Source of all values: a machine-learned model estimating the named method's output, not calculations or measurements. Some random noise has been added.

Our ML-predicted r2SCAN estimate of the dopant segregation energy (best interface site relative to the semiconductor interior, negative if the interface is preferred) for interstitial Co at an interface site in the ScPt/Si(111) stack (remark: an idealized interface) is -1.3 eV.
Entry for Al occupying one Ge site in the interfacial region of TiGe2/Ge(111) (remark: an idealized interface): ML-predicted r2SCAN segregation energy (best interface site versus semiconductor bulk, negative values favour pile-up) = -0.7 eV.
The interfacial segregation energy obtained with ML-predicted r2SCAN for Bi on a host lattice site at the Si(111) face beneath a layer of TaCr2 (relaxed from COD 1527318) (remark: an idealized interface) is -1.0 eV.
When the W_i defect placed at the Lu (hcp)-on-Si(110) interface (remark: an idealized interface) is treated with ML-predicted r2SCAN, the interface segregation energy (referenced to the dopant inside the semiconductor, negative if the best interface site attracts it) is -3.7 eV.
System: interstitial B at the interface of Y on Ge(111) (remark: an idealized interface); functional: ML-predicted r2SCAN; interface segregation energy: -2.6 eV.
The short answer is that the ML-predicted r2SCAN best-site segregation energy (interface minus semiconductor interior) for an extra Cr atom between lattice sites at the buried interface of Ti0.8B0.2O1.63N0.18-covered SiGe(100) (remark: an idealized interface; a learned potential made the glass) is about -0.55 eV.
For the best-site segregation energy (interface minus semiconductor interior) of interstitial Cu at the buried interface of Ni2Si-covered Ge(111) (remark: an idealized interface), ML-predicted r2SCAN yields -1.65 eV.
Based on ML-predicted r2SCAN, the segregation energy (best interface site versus semiconductor bulk, negative values favour pile-up) for P at a site normally held by Si at the Si(111) face beneath a layer of WC (WC type) (remark: an idealized interface) is estimated at -1.2 eV.
ML-predicted r2SCAN predicts the segregation energy (negative when the best interface site is more stable than a site inside the semiconductor) for the Bi_Si substitutional defect placed at the La5Si3-on-Si(100) interface (remark: an idealized interface) to be -1.8 eV.
ML-predicted r2SCAN predicts the best-site segregation energy for an extra Nb atom between lattice sites at the interface of FeGe (FeSi type) on Ge(110) (remark: an idealized interface) to be -3.69 eV.
Q: What is the ML-predicted r2SCAN solute segregation energy (energy with the dopant at its preferred interface site less that with it in the semiconductor) for Zn substituting for Si at the interface of Na on Si(100) (remark: an idealized interface)? A: -1.6 eV.
With ML-predicted r2SCAN, the segregation energy per dopant atom for the LaPd3/Si(100) interface with a single Cr interstitial (remark: an idealized interface) is -1.8 eV.
[ML-predicted r2SCAN] The segregation energy for an extra B atom between lattice sites sitting between the Hf5Si3 film and the Si(111) surface (remark: an idealized interface) is -2.7 eV.
Within ML-predicted r2SCAN, the best-site segregation energy for a single Zn atom replacing Ge at the interface that Ge(110) forms with Li (remark: an idealized interface) comes to -1.4 eV.
